ML estimates for possibly hypothetical materials:

When amorphous Mo<sub>0.53</sub>B<sub>0.24</sub>Zr<sub>0.23</sub> is calculated with ML-r2SCAN meta-GGA (remark: a learned potential made the glass), the density is 8.1 g/cm3.
We ran ML-r2SCAN+rVV10 on amorphous Ga30Nb53S17 (remark: a learned potential made the glass) and found that its density is 7.3 g/cm3.
When amorphous indium zinc gallium oxide (Zn/(In+Zn+Ga) = 0.22, Ga/(In+Zn+Ga) = 0.13) is calculated with ML-r2SCAN+rVV10 (remark: a learned potential made the glass), the density is 6.5 g/cm3.
When amorphous Ti<sub>0.79</sub>La<sub>0.17</sub>Pb<sub>0.04</sub>O<sub>x</sub> is calculated with ML-r2SCAN+rVV10 (remark: a learned potential made the glass), the density is 4.7 g/cm3.
We ran ML-r2SCAN+rVV10 on amorphous magnesium silicon oxynitride (Mg<sub>0.59</sub>Si<sub>0.41</sub>O<sub>0.811</sub>N<sub>0.399</sub>) (remark: a learned potential made the glass) and found that its density is 2.9 g/cm3.
When amorphous Hf<sub>0.49</sub>Fe<sub>0.44</sub>Ta<sub>0.07</sub> is calculated with ML-r2SCAN meta-GGA (remark: a learned potential made the glass), the density is 12.5 g/cm3.
We ran ML-r2SCAN+rVV10 on amorphous Ta46Ba25Pb19Te10 oxide (remark: a learned potential made the glass) and found that its density is 7.1 g/cm3.
When amorphous In<sub>0.46</sub>Ga<sub>0.23</sub>Sn<sub>0.23</sub>Al<sub>0.08</sub>O<sub>1.62</sub> is calculated with ML-r2SCAN+rVV10 (remark: a learned potential made the glass), the density is 6.2 g/cm3.
We ran ML-r2SCAN+rVV10 on amorphous Al78La15Ti7 oxide (remark: a learned potential made the glass) and found that its density is 3.9 g/cm3.
When amorphous Se<sub>0.93</sub>Si<sub>0.04</sub>Ge<sub>0.03</sub> is calculated with ML-r2SCAN+rVV10 (remark: a learned potential made the glass), the density is 4.1 g/cm3.
We ran ML-r2SCAN+rVV10 on amorphous Sn57Ga22Bi21 oxide (remark: a learned potential made the glass) and found that its density is 6.8 g/cm3.
We ran ML-r2SCAN+rVV10 on amorphous Ge<sub>0.38</sub>Se<sub>0.24</sub>As<sub>0.19</sub>S<sub>0.19</sub> (remark: a learned potential made the glass) and found that its density is 4.3 g/cm3.